Learned estimates of DFT results for known or invented materials (not calculations):

Compound & Space group & Theory & Result \\
\hline
Ca2IrIn6 & P-3m1 & ML-r²SCAN & formation energy -0.39 eV per atom \\
Cu(111) on La-ended La2SiO5(010) (X1 oxyorthosilicate structure) & - & ML-r2SCAN+rVV10 with HSE06 band edges & electron barrier 2.51 eV \\